# Approximate values from a learned model

We ran ML-r2SCAN+U on Cu6NbO8 (F222) and found that its formation energy is -1.19 eV/atom.

When LuNiSn2 (Cmmm, orthorhombic) is calculated with ML-r²SCAN, the formation energy is -0.46 eV/atom.

When Pr2Sc2NbP5 (Amm2) is calculated with ML-r²SCAN, the formation energy is -1.46 eV/atom.

When TmTiIn8Pd9 (P-1, triclinic) is calculated with ML-r²SCAN, the formation energy is -0.62 eV/atom.

We ran ML-r2SCAN+rVV10 on TaSbF10 (P-1, triclinic) and found that its formation energy is -3.03 eV/atom.

When V3RhC (C2/m, monoclinic) is calculated with ML-r²SCAN, the formation energy is -0.44 eV/atom.

When SrNpZrO6 (P-31c, trigonal) is calculated with ML-r²SCAN, the formation energy is -3.34 eV/atom.

We ran ML-r²SCAN on SrZr2Sb2 (P4/mbm, tetragonal) and found that its formation energy is -0.75 eV/atom.